# ML estimates

YSnO2N in Cmce, (210) surface; ML-r2SCAN+rVV10; ionization energy 5.28 eV
CaGe2O5(001) surface in Cmce, #64; an ML model of the study of adsorption in HSE06+D4 (starting from r2SCAN's structures); H adsorption energy (HSE06+D4) 1.55 eV